Values estimated by a neural network for known or invented materials (not first-principles results):

* BaZnSb$_2$O$_5$ (space group P2$_1$/c): ML-r²SCAN effective hole mass 2.86 mₑ
* Rb$_7$SrAlSb$_{28}$Au$_{28}$ (space group P3): ML-r²SCAN+rVV10 E$_f$ -0.26 eV/atom
* Ba2TcWO6 (space group Fm-3m), Tc and W on each other's sites, charge: 0: ML-r²SCAN+U site-exchange energy for two neighboring atoms 0.46 eV
* YIr$_2$Al$_2$ (space group P4/nmm): ML-r²SCAN plasma energy ħω_p 4.10 eV
* PtSn2 on GaN(000-1): ML-r²SCAN interface energy E$_{int}$ 1.53 J m⁻²
* NiHfIrO$_6$ (space group P$\bar{3}$1c): ML-r²SCAN+U (remark: without LO-TO splitting) highest-frequency Γ mode without LO–TO splitting 718 cm-1
* SrZrPt2 (space group P4/mmm): ML-r²SCAN bulk modulus B 96 GPa
* Ba$_3$CdOsO$_6$ (space group R$\bar{3}$c): ML-r²SCAN effective hole mass 3.8 mₑ
* Ca$_2$Fe$_2$Pt$_{15}$(0001) slab (space group R$\bar{3}$m): an ML model of the study of adsorption in HSE06 (starting from r²SCAN's structures) ΔE$_{ads}$(NH$_3$) at the HSE06 level -1.14 eV
* As$_{43}$Se$_{34}$Te$_{17}$Ga$_6$ glass: ML-r²SCAN+D3 (remark: a learned potential made the glass) predicted band gap E$_g$ excluding band-tail states 1.34 eV
* KBaNaGdInO$_5$ (space group R3c): ML-r²SCAN Tr(κ$_L$)/3 of the isotopically pure material at 300 K (BTE, r2SCAN functional) 2.98 W/m-K
* Bi₂AlY₆ (space group P6̄2m): ML-r²SCAN electrical resistivity at 300 K 100 micro-ohm cm